These calculated values have been blurred a little, so none is exact.

Approximate hybrid DFT (HSE06) predicts the migration barrier E$_m$ in the [0 0 1] direction for Ta interstitial migration in β-gallium sesquioxide (C2/m, #12, q = +3) (remark: In r2SCAN a form with the displaced host atom further from the guest, or the host further rearranged, lies up to 0.5 eV below the lowest compact form) to be 1.6 eV.
The approximate DFT (r2SCAN) data give the energy barrier for migration within the (0 0 1) plane for Cu interstitial migration in hexagonal lanthanum sesquioxide (P-3m1, #164, q = +2, unpaired electrons: 1) (remark: The lowest form's or the saddle's largest moves, in the smaller cell and then in HSE06, add up to over 0.8 Å, so HSE06's value is less sure) as about 0.60 eV.
The approximate DFT (r2SCAN) number for the migration barrier E$_m$ in the [0 0 1] direction of La interstitial migration in zircon-type hafnium(IV) silicate (I4$_1$/amd, #141, q = +3) is 1.81 eV.
The 3D migration energy barrier E$_m$ for Sc migration by the vacancy mechanism in In2O3 (Ia-3, bixbyite, on In's site, paired with a vacancy of In, charge -3), according to approximate DFT (r2SCAN), is about 2.16 eV.
With the approximate hybrid DFT (HSE06) functional, the 3D migration energy barrier E$_m$ for As interstitial migration in bixbyite scandium sesquioxide (Ia-3, #206, q = +5) (remark: r2SCAN's barrier changed by -0.57 eV from the smaller supercell to the larger, so it may not be converged in the cell's size) works out to about 1.9 eV.
Turning to Be migration by the vacancy mechanism in MgO (Fm-3m, rock-salt, on Mg's site, paired with a vacancy of Mg, charge -2), the approximate DFT (r2SCAN) 3D migration energy barrier E$_m$ amounts to about 2.03 eV.
Estimated migration barrier E$_m$ in the [0 1 0] direction for Pt migration by the interstitial mechanism in Al2O3 (C2/m, θ-phase, charge 0) (approximate hybrid DFT (HSE06)): about 1.00 eV.
